Neural-network predictions (not calculations)

interface of Si0.09375Ge0.90625 with In0.375Ga0.625As0.125P0.875, coherently strained to (001)-oriented Ge; ML-HSE06 + SOC (remark: this method failed a lab check); electron barrier from the first layer into the second 0.1 eV